formula; symmetry; functional; remark; result
TiAl(101) coating on tungsten carbide-type MoC(10−10); -; ML-r2SCAN+rVV10; this method failed a lab check; work of separation W_sep 5.03 J/m2
SbNbO5; #2; ML-r2SCAN; -; incompressibility 136 GPa
orthorhombic SrY2O4(001)/cubic Ag3PO4(100) interface; -; ML-r2SCAN+rVV10 with HSE06 band edges; -; Ev(SrY2O4) - Ev(Ag3PO4) -0.11 eV
MnMg2Se2S2; #8; ML-r2SCAN; -; incompressibility 57 GPa